RbO (001)/HfO₂ (011) [Pbca] heterointerface by ML-r2SCAN+rVV10 with HSE06 band edges -> valence band offset of RbO with respect to HfO₂ 4.85 eV
orthorhombic BeZn₃P₈ (Pnma, No. 62) by ML-r2SCANh (remark: without LO-TO splitting) -> maximum zone-center phonon frequency (no LO-TO splitting) 569 cm⁻¹
Mg5Al14P3Ir3 (Amm2), (001) surface by ML-r2SCAN -> surface energy γ 0.98 J m⁻²
orthorhombic CaCuScTe₃ (Cmcm, No. 63) by ML-r2SCAN+rVV10 -> hole effective mass m_p* 0.41 m_e
InGaSb (31.25% In)–AlSb heterointerface, strained to AlP₀.₀₆₂₅Sb₀.₉₃₇₅ (001) by ML-HSE06 + spin-orbit coupling (remark: this method failed a lab check) -> conduction band offset of AlSb with respect to In₀.₃₁₂₅Ga₀.₆₈₇₅Sb 0.59 eV
Ta5O8Fe7 (P1) by ML-r2SCAN+rVV10 -> ΔH_f -1.52 eV/atom
orthorhombic dipotassium tetraiodozincate (Pnma, No. 62) by ML-r2SCAN -> static k value 6.39
orthorhombic CaPdP₂O₇ (Imma, No. 74), substitutional Y on the Ca site by ML-r2SCAN with HSE06 band edges (remark: further charges may be stable) -> acceptor ionization energy (−1/0) 2.28 eV